compound; space group; case; functional; remark; result
germanium(111)–titanium monoselenide interface; -; -; ML-r2SCAN with HSE06 band edges; this method failed a lab check; n-type Schottky barrier height 0.59 eV
OsIrUTh3; I-42m, tetragonal; -; ML-r2SCAN; -; B_0 97 GPa
Cu2K2GeS4; P2/c, monoclinic; -; ML-PBEsol; -; predicted band gap 1.25 eV
amorphous Hf55Al45 oxynitride with 44% N; -; -; ML-r2SCAN; a learned potential made the glass; zero-frequency dielectric constant 17.5
In0.5Ga0.5As0.9375Sb0.0625/AlAs0.75Sb0.25 heterojunction, pseudomorphic on InP(001); -; -; ML-HSE06 with spin–orbit coupling; this method failed a lab check; CBO (AlAs0.75Sb0.25 relative to In0.5Ga0.5As0.9375Sb0.0625) 0.71 eV
film of indium(001) on Sc3InN(100), fit 2; -; -; ML-r2SCAN+rVV10; this method failed a lab check; interfacial work of separation 1.98 J/m2
amorphous (Al2O3)0.325(HfO2)0.53(TiO2)0.146; -; -; ML-r2SCAN with HSE06's shift; "a learned potential made the glass; this method failed a lab check"; predicted Tauc gap energy E_T 4.31 eV
Cu2MgZrN4; P41; -; ML-r2SCAN, without spin-orbit coupling, averaged at 300 K, over all directions; -; avg. m_h* 1.61 m₀
Hg0.1875Cd0.8125S/In0.5Al0.5As0.75Sb0.25 heterojunction, pseudomorphic on InP(001); -; -; ML-HSE06 with spin–orbit coupling; this method failed a lab check; CBO (In0.5Al0.5As0.75Sb0.25 relative to Hg0.1875Cd0.8125S) 0.74 eV
amorphous Si0.52Y0.42Al0.06O1.215N0.363; -; -; ML-r2SCAN; a learned potential made the glass; formation energy -2.85 eV/atom
Co2AlSi2(01-11) contact to hexagonal cadmium sulfide (10-10); -; -; ML-r2SCAN+rVV10 with HSE06 band edges; this method failed a lab check; n-type Schottky barrier height 0.33 eV
Ta2Fe4Pr; P42/mnm, tetragonal; Fe/Ta site exchange, charge: 0; ML-r2SCAN; -; E_f (close antisite pair) 0.73 eV
amorphous (ZnO)0.489(SiO2)0.447(Al2O3)0.064; -; -; ML-r2SCAN; a learned potential made the glass; zero-frequency dielectric constant 7.7
Ge8In2Sb; P4/mmm, tetragonal; -; ML-r2SCAN; -; modulus of rigidity (G) 26.3 GPa
BiAl2Sb; I-42d, tetragonal; Si substitutional on Al (Si_Al); ML-r2SCAN+rVV10 with HSE06 band edges; further charges may be stable; transition level ε(0/−1) measured from the VBM 1.19 eV
MoBSe3; P-3m1; Se and B on each other's sites, charge: 0; ML-r2SCAN; -; E_f (close antisite pair) 5.17 eV
BeGeN2; P41212, tetragonal; -; ML-rev-vdW-DF2; -; heat of formation -0.70 eV/atom
Cr2BaSi2O7; Pnma, orthorhombic; -; ML-r2SCAN+U; -; effective mass (holes) 20.5 m₀
mullite-type Al4Bi2O9; -; F substitutional on O (F_O); an ML model of the study of a defect (r2SCAN, against HSE06's band edges); further charges may be stable; defect formation energy at mid-gap under the most favorable growth conditions 0.15 eV
lead(001) in contact with SnO2-ended cubic perovskite-structured barium stannate (001); -; -; ML-r2SCAN+rVV10; this method failed a lab check; interfacial work of separation 0.86 J/m2
Np3Ag2Ir4Pt8Rh; R-3m; (01-12) surface; ML-r2SCAN+rVV10; -; surface formation energy 2.14 J/m2
Ga5Y3O12 garnet; -; -; ML-r2SCAN; -; heat of formation -2.82 eV/atom
Sc2BMn; Fm-3m, cubic; -; ML-r2SCAN; -; modulus of rigidity (G) 50 GPa
Pr2Pt5Cu5; Pmmm; -; ML-r2SCAN; 4f levels left out; predicted band gap 0.00 eV